Machine-learning estimates, not calculations

With surrogate r2SCAN+rVV10, we obtain for Pm-3m HoMg(100) on Pm-3m NbIr3(110) a work of separation of 4.8 J/m^2.

With surrogate r2SCAN+rVV10, we obtain for CuGaSe$_2$(110) with a TiSe(10$\bar{1}$0) overlayer (remark: this method failed a lab check: work of separation) a work of separation of 0.5 J/m^2.

Calculations on ferroelectric orthorhombic ZrO$_2$(100) with a ZrSi(010) overlayer with surrogate r2SCAN+rVV10 (remark: this method failed a lab check: work of separation) yield a work of separation of 1.7 J/m^2.

Calculations on Cs(110) with a Ti$_2$GaC(0001) overlayer with surrogate r2SCAN+rVV10 yield a work of separation of 0.7 J/m^2.

Calculations on ScPO$_4$(100) with a NiS(11$\bar{2}$0) overlayer with surrogate r2SCAN+rVV10 (remark: this method failed a lab check: work of separation) yield a work of separation of 0.3 J/m^2.

Calculations on Fm-3m HfN(100) on P4/nmm TaMoN(001) with surrogate r2SCAN+rVV10 yield a work of separation of 3.4 J/m^2.

With surrogate r2SCAN+rVV10, we obtain for Pm-3m PrCd(100) on P-3m1 BaMg2As2(10-11) (remark: this method failed a lab check: work of separation) a work of separation of 1.2 J/m^2.

With surrogate r2SCAN+rVV10, we obtain for OsSb$_2$(010) with a W$_2$B(001) overlayer (remark: this method failed a lab check: work of separation) a work of separation of 3.4 J/m^2.

Calculations on P4/nmm ZrSiS(001) on Fm-3m LaSe(100) with surrogate r2SCAN+rVV10 yield a work of separation of 1.1 J/m^2.

Calculations on NbRuSb(100) with a KZnF$_3$(100) overlayer with surrogate r2SCAN+rVV10 yield a work of separation of 1 J/m^2.

With surrogate r2SCAN+rVV10, we obtain for cubic C(100) with a HfS$_2$(0001) overlayer a work of separation of 1.6 J/m^2.

With surrogate r2SCAN+rVV10, we obtain for LaZn$_5$(10$\bar{1}$0) with a NbB$_2$(11$\bar{2}$0) overlayer a work of separation of 3.2 J/m^2.

With surrogate r2SCAN+rVV10, we obtain for BaF$_2$(111) with a Li(111) overlayer (remark: this method failed a lab check: work of separation) a work of separation of 0.7 J/m^2.

Calculations on Fm-3m SrO(100) on P42/mcm AgTaF6(001) with surrogate r2SCAN+rVV10 yield a work of separation of 1 J/m^2.

With surrogate r2SCAN+rVV10, we obtain for GdScO$_3$(100) with a ThTe(110) overlayer (remark: this method failed a lab check: work of separation) a work of separation of 1.9 J/m^2.

With surrogate r2SCAN+rVV10, we obtain for Rb$_2$S$_3$(100) with an Ir$_2$Si(001) overlayer (remark: this method failed a lab check: work of separation) a work of separation of 1.5 J/m^2.

With surrogate r2SCAN+rVV10, we obtain for tetragonal BaTiO$_3$(210) with a BaTe$_3$(101) overlayer a work of separation of 1 J/m^2.

With surrogate r2SCAN+rVV10, we obtain for PbSe(100) with a MoP(0001) overlayer (remark: this method failed a lab check: work of separation) a work of separation of 2.7 J/m^2.

With surrogate r2SCAN+rVV10, we obtain for Pm-3m Ca3SnO(110) on F-43m AgI(110) a work of separation of 1.6 J/m^2.

With surrogate r2SCAN+rVV10, we obtain for RuAl$_2$(111) with a TiSe(10$\bar{1}$0) overlayer (remark: this method failed a lab check: work of separation) a work of separation of 1.3 J/m^2.

Calculations on cubic ZnS(110) with a MoP(0001) overlayer with surrogate r2SCAN+rVV10 (remark: this method failed a lab check: work of separation) yield a work of separation of 2.3 J/m^2.

Calculations on the Pt(111)/V$_2$C(111) (ζ-Fe2N structure) interface with surrogate r2SCAN+rVV10 (remark: this method has passed no lab check, and failed one on pairs that react) yield a work of separation of 4.5 J/m^2.

Calculations on GaAs(110) with a Mo(111) overlayer with surrogate r2SCAN+rVV10 (remark: this method failed a lab check: work of separation) yield a work of separation of 2.9 J/m^2.

Calculations on P63/mmc YCuO2(10-10) on P4/n SrBr2(100) with surrogate r2SCAN+rVV10 yield a work of separation of 1 J/m^2.

Calculations on LaNi$_2$(111) with a TaNi$_3$(100) overlayer with surrogate r2SCAN+rVV10 yield a work of separation of 3.4 J/m^2.

With surrogate r2SCAN+rVV10, we obtain for Ta$_5$B$_6$(010) with a TiAl(001) overlayer a work of separation of 5.9 J/m^2.

With surrogate r2SCAN+rVV10, we obtain for Mg$_2$NF(100) with a TiSi$_2$(010) [Fddd] overlayer (remark: this method failed a lab check: work of separation) a work of separation of 1.2 J/m^2.

With surrogate r2SCAN+rVV10, we obtain for TlF(100) with a ZrTe(10$\bar{1}$0) overlayer (remark: this method failed a lab check: work of separation) a work of separation of 0.3 J/m^2.

With surrogate r2SCAN+rVV10, we obtain for P6/mmm NbB2(0001) on Ibam SiS2(100) (remark: this method failed a lab check: work of separation) a work of separation of 2.2 J/m^2.

With surrogate r2SCAN+rVV10, we obtain for CoO(100) with a cubic TaN(100) overlayer (remark: this method failed a lab check: work of separation) a work of separation of 2.3 J/m^2.

Calculations on AlN(10$\bar{1}$0) with a WB(001) overlayer with surrogate r2SCAN+rVV10 (remark: this method failed a lab check: work of separation) yield a work of separation of 2.3 J/m^2.

With surrogate r2SCAN+rVV10, we obtain for I41/amd LuVO4(100) on P4mm BaTiO3(100) a work of separation of 0.9 J/m^2.